Estimated by a model fitted to DFT

crystal & theory & remark & work of separation [J m⁻²] \\
\hline
cubic SrF$_{2}$ (111) on a trigonal Ge$_{2}$Sb$_{2}$Te$_{5}$ (0001) substrate & estimated r2SCAN+rVV10 & - & 0.3 \\
Imma BaAg2(011) on Pnma Ca2Si(001) & estimated r2SCAN+rVV10 & this method failed a lab check: work of separation & 0.9 \\